Surrogate-model predictions

SiO2 (P3221), 0 state of Te_O with a neighbouring V_O, α-quartz by surrogate r2SCAN → energy barrier for diffusion (excluding formation) 4.83 eV
cubic CaF2, Mo_Ca-Ta_Ca complex by ML-HSE06 → binding energy in the neutral charge state 1.22 eV